Rough figures, taken from calculations and perturbed at random

approximate HSE06 predicts that B<sub>Ge</sub>-V<sub>Ge</sub> in zinc blende Si<sub>0.5</sub>Ge<sub>0.5</sub> (ordered alloy structure) (remark: B_Ge–v_Ge(-1) can rearrange into a lower defect; B_Ge–v_Ge(-2) can rearrange into a lower defect) has a (-/2-) charge transition level above the VBM of 0.4 eV.
approximate HSE06 gives the point defect Y<sub>Hf</sub> in monoclinic ordered Hf<sub>0.5</sub>Zr<sub>0.5</sub>O<sub>2</sub> (Pc) (ordered alloy structure) (remark: the host may rearrange around Y_Hf(+1)) a (+/0) charge transition level above the VBM of 0.22 eV.
approximate HSE06 predicts that Ge<sub>Si</sub>-Ge<sub>Si</sub> in beta-Si<sub>3</sub>N<sub>4</sub> (remark: Ge_Si–Ge_Si(-4) has rearranged away from the named sites; Ge_Si–Ge_Si(-4) may not be converged; some electrons of Ge_Si–Ge_Si(-4) may be the host's own) has a (2-/4-) charge transition level above the VBM of 5.78 eV.
approximate HSE06 predicts that O<sub>i</sub>-O<sub>i</sub> in cubic Y<sub>2</sub>O<sub>3</sub> (Ia-3) has a (2+/+) charge transition level above the VBM of 0.17 eV.
approximate HSE06 gives Si on Hf's site next to Y on Hf's site in HfO2 (Pca21) a (0/-) charge transition level above the VBM of 0.37 eV.
approximate HSE06 predicts that F<sub>O</sub>-Mo<sub>In</sub> in c-In<sub>2</sub>O<sub>3</sub> has a (3+/2+) charge transition level above the VBM of 2.02 eV.
approximate HSE06 gives Zn on Ga's site next to Zn on Ga's site in zinc-blende GaP (F-43m) a (-/2-) charge transition level above the VBM of 0.57 eV.
approximate HSE06 gives Sn<sub>Ga</sub>-V<sub>Ga</sub> in cubic GaAs (remark: Sn_Ga–v_Ga can rearrange into a lower defect) a (-/2-) charge transition level above the VBM of 0.63 eV.
approximate HSE06 gives Mg<sub>Al</sub>-Y<sub>Al</sub> in α-Al<sub>2</sub>O<sub>3</sub> a (2+/+) charge transition level above the VBM of 0.13 eV.